Estimated by a model fitted to DFT

Compound  Space group  Case  Theory  Result
CuAu-I ordered In0.5Ga0.5As  -  S_As–Ag_In center, compositionally ordered alloy  estimated HSE06  binding energy (positive if they attract) (Ag_In(-1) + S_As(+1) → Ag_In–S_As(0)) 0.6 eV
hafnium orthosilicate  I4_1/amd, no. 141  Mn_i–Y_Hf center  surrogate HSE06  binding energy (positive if they attract) (Y_Hf(-1) + Mn_i(+3) → Y_Hf–Mn_i(+2)) 1.49 eV
wurtzite zinc(II) oxide  -  C_i–Cl_O center  ML-HSE06  binding energy (positive if they attract) (Cl_O(+1) + C_i(+2) → Cl_O–C_i(+3)) -1.44 eV
sinoite (disilicon dinitride oxide)  -  Ta_Si–P_Si center  surrogate HSE06  binding energy (positive if they attract) (P_Si(+1) + Ta_Si(0) → P_Si–Ta_Si(+1)) 0.52 eV
wurtzite GaN  P63mc  vacancy of N next to interstitial Be  surrogate HSE06  binding energy (positive if they attract) (v_N(-1) + Be_i(+2) → v_N–Be_i(+1)) 2.68 eV
monoclinic zirconium dioxide  P2_1/c, no. 14  La_Zr–K_Zr center  estimated HSE06  binding energy (positive if they attract) (Fermi level at the host's own trapped hole's level) 0.28 eV
zinc-blende indium(III) phosphide  -  Va_In–N_P center  ML-HSE06  binding energy (positive if they attract) (N_P(0) + v_In(0) + h⁺ → N_P–v_In(+1)) 0.28 eV
α-quartz SiO2  P3221  vacancy of O next to interstitial K  ML-HSE06  binding energy (positive if they attract) (Fermi level at mid-gap) 0.15 eV
monoclinic hafnia  -  N_i–F_i center  ML-predicted HSE06  binding energy (positive if they attract) (between neutral defects) 2.26 eV
diamond cubic silicon  Fd-3m, no. 227  Lu_Si–Ag_Si center  ML-predicted HSE06  binding energy (positive if they attract) (between neutral defects) 1.69 eV
α-aluminum oxide  R-3c, no. 167  Hf_Al–Fe_Al center  ML-estimated HSE06  binding energy (positive if they attract) (Fermi level at mid-gap) 0.81 eV
wurtzite beryllia  P6_3mc, no. 186  Va_O–Se_O center  estimated HSE06  binding energy (positive if they attract) (Se_O(0) + v_O(-4) → Se_O–v_O(-4)) 1.48 eV
ordered Hf0.5Zr0.5O2  Pc, no. 7  Co_i–Sr_Zr center, compositionally ordered alloy  surrogate HSE06  binding energy (positive if they attract) (Sr_Zr(-2) + Co_i(+2) → Sr_Zr–Co_i(0)) 0.95 eV
zinc-blende SiGe  F-43m  Ta on Ge's site next to interstitial O, an ordered alloy  surrogate HSE06  binding energy (positive if they attract) (Ta_Ge(+1) + O_i(0) → Ta_Ge–O_i(+1)) 0.48 eV
zinc-blende gallium(III) phosphide  F-43m, no. 216  P_i–O_P center  estimated HSE06  binding energy (positive if they attract) (between neutral defects) 2.32 eV
2H-tungsten disulphide  P6_3/mmc, no. 194  Mg_W–K_W center  surrogate HSE06  binding energy (positive if they attract) (K_W(0) + Mg_W(-1) → K_W–Mg_W(-1)) 2.17 eV
InGaZnO4  P2/m  Mg on Zn's site next to interstitial Be, an ordered alloy  estimated HSE06  binding energy (positive if they attract) (Mg_Zn(0) + Be_i(+2) → Mg_Zn–Be_i(+2)) 0 eV
wurtzite aluminum nitride  -  Si_Al–As_N center  surrogate HSE06  binding energy (positive if they attract) (As_N(+2) + Si_Al(+1) → As_N–Si_Al(+3)) -0.85 eV
2H-molybdenum disulphide  -  Sc_Mo–C_S center  estimated HSE06  binding energy (positive if they attract) (C_S(0) + Sc_Mo(-2) → C_S–Sc_Mo(-2)) 0.34 eV
bixbyite indium(III) oxide  -  Zn_In–Be_In center  ML-HSE06  binding energy (positive if they attract) (Be_In(+1) + Zn_In(+1) → Be_In–Zn_In(+2)) 0.83 eV
zinc-blende boron arsenide  -  Va_B–Sc_B center  ML-predicted HSE06  binding energy (positive if they attract) (Sc_B(0) + v_B(-2) → Sc_B–v_B(-2)) 0.8 eV
cubic Y2O3  Ia-3  I on O's site next to Si on Y's site  ML-predicted HSE06  binding energy (positive if they attract) (between neutral defects) 2.41 eV
4H-silicon carbide  P6_3mc, no. 186  Y_C–Ge_C center  ML-estimated HSE06  binding energy (positive if they attract) (between neutral defects) 0.32 eV
2H-WSe2  P63/mmc  interstitial H next to interstitial O  ML-estimated HSE06  binding energy (positive if they attract) (between neutral defects) 0.33 eV